rhombohedral VCrC2 (space group R-3m); ML-r²SCAN; interband ε2 (5 eV): 12.3
SrHf4Bi (space group F-43m); ML-r²SCAN; interband ε2 (5 eV): 8.31